Throughout this document, values are a machine-learned model's estimates of what the named functional would produce, not calculations or measurements. Some random noise has been added.

For an extra O atom between lattice sites at the V3Ge/Si(110) interface (remark: an idealized interface), the bulk-to-interface segregation energy at the surrogate r2SCAN level of theory is -0.51 eV.
We report the surrogate r2SCAN segregation energy (best interface site versus semiconductor bulk, negative values favour pile-up) for a single Te atom replacing Si sitting between the amorphous Al2Hf2O7 film and the Si(001) surface (remark: an idealized interface; a learned potential made the glass) as -0.65 eV.
The value we adopt for the surrogate r2SCAN bulk-to-interface transfer energy (dopant energy at the best interface site minus that in the semiconductor) of interstitial W at the boundary between Si(001) and a film of YPt2 (remark: an idealized interface) is about -1.5 eV.
Surrogate r2SCAN puts the bulk-to-interface transfer energy (dopant energy at the best interface site minus that in the semiconductor) for the Sn-on-Ge substitution at the interface of Ge(111) with an overlayer of Ta5Sb4 (remark: an idealized interface) at -0.46 eV.
Here the bulk-to-interface transfer energy (dopant energy at the best interface site minus that in the semiconductor) for an interface between RuO2 and SiGe(110) containing a single Ni interstitial (remark: an idealized interface) is given by surrogate r2SCAN as -1.98 eV.
For an interstitial Li atom placed at the EuSi2-on-Si(001) interface (remark: an idealized interface), the segregation energy (negative when the best interface site is more stable than a site inside the semiconductor) at the surrogate r2SCAN level of theory is -0.73 eV.
Based on surrogate r2SCAN, the best-site segregation energy (interface minus semiconductor interior) for a substitutional Bi atom at the interface that SiGe(001) forms with YSi (CrB type) (remark: an idealized interface) is estimated at about -1.1 eV.
For the interface segregation energy for the As-on-Si substitution at the buried interface of NiSi2-covered Si(110) (remark: an idealized interface), the surrogate r2SCAN value is -0.4 eV.
Applied to interstitial N at the interface that Ge(001) forms with NiSi (MnP type) (remark: an idealized interface), surrogate r2SCAN gives the segregation energy (final minus initial energy as the dopant leaves the semiconductor interior for the best interface site) as -2.3 eV.
With surrogate r2SCAN, the segregation energy per atom (most stable interface position minus a position inside the semiconductor) for Al on a host lattice site in the interfacial region of Mo2B/Ge(111) (remark: an idealized interface) is -0.79 eV.
